Surrogate-model predictions

| compound | method | remark | W_sep [J/m2] |
|---|---|---|---|
| ZrGe2 (010)/HfIr3 (100) | ML-estimated r2SCAN+rVV10 | - | 6 |
| Fd-3m TiW(100) [bcc (100)] on Cmce P(010) | ML-estimated r2SCAN+rVV10 | this method failed a lab check: work of separation | 4.1 |
| Ca (110)/AuZn (111) | ML-estimated r2SCAN+rVV10 | - | 2.6 |
| R-3m LiCoO2(10-14) on Pnma PrScO3(100) | ML-estimated r2SCAN+rVV10 | - | 1.6 |
| Cu2HgSiTe4 (110)/RbN3 (112) | ML-estimated r2SCAN+rVV10 | - | 0.5 |
| TiSi2 (010) (Cmcm)/Rh (100) | ML-estimated r2SCAN+rVV10 | - | 5.6 |
| HfS2 (0001)/BP (110) | ML-estimated r2SCAN+rVV10 | - | 0.3 |
| P63/mmc Ti3SiC2(0001) on I4/mmm Sr3Ti2O7(001) | ML-estimated r2SCAN+rVV10 | this method failed a lab check: work of separation | 1.9 |
| F-43m CdS(100) on P-3m1 TiS2(0001) | ML-estimated r2SCAN+rVV10 | - | 0.3 |
| YZn (110)/RbI (100) | ML-estimated r2SCAN+rVV10 | this method failed a lab check: work of separation | 0.5 |
| In (110)/Ni3Ge (110) | ML-estimated r2SCAN+rVV10 | - | 3.3 |
| Ru(0001) on Al-ended AlB2(0001) (aluminium diboride structure) | ML-estimated r2SCAN+rVV10 | this method has passed no lab check, and failed one on pairs that react | 4.6 |